Properties predicted by machine learning for possibly hypothetical materials

[ML-HSE06 + SOC] Al0.5Ga0.5As/Al0.9375Ga0.0625As0.75P0.25 on GaAs(001) (remark: this method failed a lab check): electron barrier from the first layer into the second = -0.36 eV